# Output of a DFT surrogate for known or invented materials (not calculations)

an ML model of the study of a defect (r²SCAN, against HSE06's band edges) gives Cr on Hf's site in Sr2HfO4 (P42/ncm) (remark: further charges may be stable) a formation energy of the defect with the Fermi level at mid-gap, under growth conditions that favour it of 0.52 eV.
ML-r²SCAN+rVV10 with HSE06 band edges gives a S-on-As substitution (S_As) in ordered InAs0.5P0.5 (P-4m2, tetragonal) (remark: further charges may be stable) an E(0/+1) - E_VBM of 0.88 eV.
ML-r²SCAN+rVV10 predicts that CrCuSe2O2 (Cmcm, orthorhombic) has a predicted Eg of 0.00 eV.
ML-r²SCAN+rVV10 predicts that In(001)/AgCd2GaS4(100) (remark: this method failed a lab check) has a work of separation W_sep of 0.62 J m-2.
ML-HSE06 + SOC predicts that the interface of GaSb with GaAs on a (001) GaSb substrate (remark: this method failed a lab check) has a CBM of GaAs relative to GaSb of -0.71 eV.
ML-r²SCAN+U gives Gd2SmMoO6 (R3, rhombohedral) (at 300 K) a monoisotopic lattice thermal conductivity of 6.9 W m-1 K-1.
ML-DFT-r2SCAN predicts that Y3SbO7 (C222_1, orthorhombic) has a hole effective mass of 1.81 m₀.
ML-r²SCAN+rVV10 gives Ta0.8Ti0.15Hf0.05Ox glass (remark: a learned potential made the glass) a volumetric mass density of 7.19 g/cm³.
an ML model of a dielectric-dependent hybrid + SOC predicts that PbHfO3/CaTiO3 on NdScO3(001) (remark: this method failed a lab check) has a VBM of PbHfO3 relative to CaTiO3 of 0.72 eV.
ML-DFT-r2SCAN predicts that MoAs2S (001) (C2/m, monoclinic) has a surface energy per unit area of 0.31 J m-2.
an ML model of an optimally tuned hybrid with spin-orbit coupling gives Rb2Ga2P2S9 (Pmn21) a predicted Eg of 4.69 eV.
ML-DFT-r2SCAN predicts that glassy Ir0.36Co0.34B0.24Ta0.06 (remark: a learned potential made the glass) has a per-atom formation energy of -0.09 eV atom⁻¹.
ML-DFT-r2SCAN gives LiBaRuTeO6 (F-43m) a hole effective mass of 3.7 m₀.
ML-DFT-r2SCAN gives Ba2Ca2Ag3Pt11W3 (Fm-3m, cubic) a predicted Eg of 0.00 eV.
ML-r²SCAN+rVV10 with HSE06 band edges gives a film of TiAl(101) on orthorhombic perovskite-structured LaInO3(100) an electron barrier height of 0.66 eV.
ML-r²SCAN with HSE06's shift predicts that Se0.68S0.19Ge0.13 glass (remark: a learned potential made the glass; this method failed a lab check) has a predicted Tauc optical gap of 1.77 eV.
ML-DFT-r2SCAN gives Ti2NbBiTe4Pd2 (R3) a predicted Eg of 0.10 eV.
ML-DFT-r2SCAN predicts that Th3Zn2Cu9Au6 (P4/mmm, tetragonal) has a predicted Eg of 0.00 eV.
ML-DFT-r2SCAN gives Ca3Ni6RuB2 (R-3m, rhombohedral) a G-modulus of 57 GPa.
an ML model of the study of a defect (r²SCAN, against HSE06's band edges) gives a Li-on-Zn substitution (Li_Zn) in ZnMo2O7 (P2_1, monoclinic) (remark: further charges may be stable) a formation energy of the defect with the Fermi level at mid-gap, under growth conditions that favour it of 0.78 eV.
ML-PBEsol + SOC gives ScNbRu2 (R-3m) an electrical resistivity at 300 K of 11.4 micro-ohm cm.
ML-r²SCAN with HSE06 band edges predicts that Mg2Er on GaN(0001) (remark: this method failed a lab check; 4f levels left out) has an electron barrier height of 0.63 eV.
ML-DFT-HSE06 gives an In-on-Cd substitution (In_Cd) in ordered Cd0.875Mg0.125Te (F-43m, cubic) (remark: further charges may be stable) an E(0/+1) - E_VBM of 1.77 eV.
ML-DFT-r2SCAN predicts that a film of WB on GaN(0001) has an interface energy of 2.10 J m-2.